Surrogate-model predictions

With surrogate r2SCAN+rVV10, we obtain for a film of hexagonal Ti(0001) on orthorhombic Nb<sub>3</sub>B<sub>4</sub>(101) a work of separation W<sub>sep</sub> of 5.62 J m-2. Calculations on a film of hexagonal Mg(0001) on tetragonal WSi<sub>2</sub>(101) with surrogate r2SCAN+rVV10 yield a work of separation W<sub>sep</sub> of 2.2 J m-2. Calculations on a film of cubic V<sub>3</sub>Ge(100) on InSe(0001) [P-6m2] with surrogate r2SCAN+rVV10 (remark: this method failed a lab check: work of separation) yield a work of separation W<sub>sep</sub> of 1.84 J m-2. With surrogate r2SCAN+rVV10, we obtain for a film of orthorhombic BaCO<sub>3</sub>(101) on orthorhombic perovskite NaMgF<sub>3</sub>(010) a work of separation W<sub>sep</sub> of 0.72 J m-2. With surrogate r2SCAN+rVV10, we obtain for a film of hexagonal MoTe<sub>2</sub>(0001) on cubic Rb<sub>2</sub>SnCl<sub>6</sub>(111) a work of separation W<sub>sep</sub> of 0.25 J m-2. Calculations on Pnma SrSnO3(010) on Fm-3m NaCl(100) with surrogate r2SCAN+rVV10 yield a work of separation W<sub>sep</sub> of 1.09 J m-2. With surrogate r2SCAN+rVV10, we obtain for a film of rhombohedral Bi<sub>2</sub>Se<sub>3</sub>(0001) on SiO<sub>2</sub>(001) [P4<sub>1</sub>2<sub>1</sub>2] a work of separation W<sub>sep</sub> of 0.49 J m-2. With surrogate r2SCAN+rVV10, we obtain for Sr(001) on TiO2-ended BaTiO3(001) (cubic perovskite structure) (remark: this method failed a lab check: a work of adhesion's change between two substrates) a work of separation W<sub>sep</sub> of 2.19 J m-2. With surrogate r2SCAN+rVV10, we obtain for a film of cubic YIr<sub>2</sub>(100) on rhombohedral SrCN<sub>2</sub>(01-12) (remark: this method failed a lab check: work of separation) a work of separation W<sub>sep</sub> of 1.37 J m-2. With surrogate r2SCAN+rVV10, we obtain for a Ca(111) coating on V-terminated V<sub>3</sub>Si(001) (remark: this method has passed no lab check, and failed one on pairs that react) a work of separation W<sub>sep</sub> of 2.12 J m-2. Calculations on a film of orthorhombic Mo<sub>2</sub>C(101) on fcc Pt(110) with surrogate r2SCAN+rVV10 yield a work of separation W<sub>sep</sub> of 5.03 J m-2. With surrogate r2SCAN+rVV10, we obtain for a film of cubic ZnGa<sub>2</sub>O<sub>4</sub>(100) on half-Heusler TaRuSb(100) a work of separation W<sub>sep</sub> of 2.56 J m-2. Calculations on a film of rhombohedral CdCN<sub>2</sub>(01-12) on monoclinic Zn<sub>3</sub>Mo<sub>2</sub>O<sub>9</sub>(001) with surrogate r2SCAN+rVV10 yield a work of separation W<sub>sep</sub> of 0.76 J m-2. Calculations on C2/m Pt3Si(110) on Fm-3m LaSb(100) with surrogate r2SCAN+rVV10 yield a work of separation W<sub>sep</sub> of 2.19 J m-2. With surrogate r2SCAN+rVV10, we obtain for a film of tetragonal CoPt(101) on orthorhombic Al<sub>4</sub>CO<sub>4</sub>(110) (remark: this method failed a lab check: work of separation) a work of separation W<sub>sep</sub> of 0.93 J m-2. Calculations on a film of hexagonal Tm(0001) on rhombohedral GaF<sub>3</sub>(0001) with surrogate r2SCAN+rVV10 (remark: this method failed a lab check: work of separation) yield a work of separation W<sub>sep</sub> of 3.71 J m-2.